Estimated by a model fitted to DFT

Q: What does ML-estimated r²SCAN give for W hopping between interstitial positions in rhombohedral YOF (charge state +6)?
A: The migration barrier is 2.79 eV.

Task: estimate the ML-estimated r²SCAN result for vacancy-mediated In diffusion on the Si sublattice in 4H-SiC (charge state -2).
Answer: migration barrier 3.65 eV

Q: What does ML-predicted HSE06 give for the Cl–P complex (Cl_i–P_N) in Si2N2O (space group Cmc2_1) (remark: shallow levels aren't counted)?
A: The (+/2+) double donor level above the valence band is 0.3 eV.

Q: What does ML-r²SCAN give for vacancy-mediated Te diffusion on the O sublattice in tetragonal ZrO2 (charge state +2)?
A: The migration barrier is 2.23 eV.

Q: What does ML-predicted HSE06 give for Se on O's site next to interstitial Na in cubic Y2O3 (space group Ia-3)?
A: The pairing energy (Se_O× + Na_i′ → (Se_O–Na_i)′, isolated defects minus complex) is 0.49 eV.

Q: What does estimated HSE06 give for the Zn–La complex (Zn_i–La_Zn) in wurtzite ZnO (space group P6_3mc)?
A: The pairing energy (neutral pair from neutral constituents, isolated defects minus complex) is -0.3 eV.

Task: estimate the estimated r²SCAN result for C migration by the interstitial mechanism in In2O3 (space group Ia-3) (bixbyite, charge +4).
Answer: migration barrier 1.7 eV

Task: estimate the surrogate HSE06 result for the Co–Mo complex (Co_i–Mo_Sn) in rutile SnO2.
Answer: pairing energy (Mo_Sn•• + Co_i•• → (Mo_Sn–Co_i)••••, isolated defects minus complex) -1.53 eV

Task: estimate the ML-predicted HSE06 result for an interstitial vanadium atom paired with an interstitial Cu atom in θ-Al2O3 (space group C2/m).
Answer: pairing energy (Cu_i′ + vanadium_i× → (Cu_i–vanadium_i)′, isolated defects minus complex) 1.02 eV

Q: What does ML-HSE06 give for the N–As complex (N_i–As_N) in wurtzite AlN (space group P6_3mc) (remark: shallow levels aren't counted)?
A: The (+/2+) double donor level above the valence band is 1.62 eV.

Task: estimate the surrogate HSE06 result for the Sn–Re complex (Sn_Ti–Re_Ti) in anatase TiO2.
Answer: pairing energy (Fermi level at the host's own trapped hole's level, isolated defects minus complex) 0.04 eV

Task: estimate the surrogate HSE06 result for Hf on Be's site next to P on O's site in wurtzite BeO (space group P63mc).
Answer: pairing energy (Hf_Be•• + P_O• → (Hf_Be–P_O)•••, isolated defects minus complex) -0.62 eV

Q: What does ML-HSE06 give for the Sn–Mn complex (Sn_Ga–Mn_In) in ZnGaInO4 (space group P2/m) (long-range-ordered alloy) (remark: shallow levels aren't counted)?
A: The (+/2+) double donor level above the valence band is 0.57 eV.

Task: estimate the estimated HSE06 result for the Pd–I complex (Pd_Si–I_Si) in Si-I.
Answer: pairing energy (I_Si• + Pd_Si′ → (I_Si–Pd_Si)×, isolated defects minus complex) 1.63 eV

Q: What does ML-HSE06 give for Sr hopping between interstitial positions in fluorite-type CaF2 (charge state +2)?
A: The migration barrier is 2.36 eV.

Task: estimate the ML-predicted HSE06 result for the Cl–Cu complex (Cl_i–Cu_Hf) in hafnon (HfSiO4) (remark: shallow levels aren't counted).
Answer: (0/+) donor level above the valence band 0.75 eV

Q: What does ML-HSE06 give for the Si–Cd complex (Si_N–Cd_Ga) in wurtzite GaN (space group P6_3mc)?
A: The pairing energy (Cd_Ga′ + Si_N× → (Cd_Ga–Si_N)′, isolated defects minus complex) is 0.41 eV.

Task: estimate the surrogate HSE06 result for the H–Cr complex (H_i–Cr_i) in zinc-blende AlAs.
Answer: pairing energy (Cr_i• + H_i• → (Cr_i–H_i)••, isolated defects minus complex) -0.02 eV

Q: What does ML-r²SCAN give for Mn hopping between interstitial positions in diamond-cubic Ge (charge state 0)?
A: The migration barrier is 0.32 eV.

Q: What does surrogate HSE06 give for the Cl–Hf complex (Cl_i–Hf_Ga) in β-Ga2O3 (space group C2/m)?
A: The pairing energy (Hf_Ga• + Cl_i′ → (Hf_Ga–Cl_i)×, isolated defects minus complex) is 0.93 eV.

Q: What does ML-predicted r²SCAN give for Se migration by the vacancy mechanism in Cu (space group Fm-3m) (fcc, on Cu's site, paired with a vacancy of Cu)?
A: The migration barrier is 0.79 eV.

Q: What does estimated HSE06 give for As on Si's site next to O on N's site in beta-Si3N4 (space group P63/m)?
A: The pairing energy (As_Si• + O_N• → (As_Si–O_N)••, isolated defects minus complex) is -1.1 eV.

Q: What does ML-estimated HSE06 give for Mg on W's site next to Ti on W's site in 2H-WSe2 (space group P63/mmc) (remark: shallow levels aren't counted)?
A: The (-/0) acceptor level above the valence band is 0.17 eV.

Q: What does ML-HSE06 give for the N–As complex (N_O–As_Hf) in monoclinic HfO2?
A: The pairing energy (As_Hf′ + N_O′ → (As_Hf–N_O)′′, isolated defects minus complex) is 0.07 eV.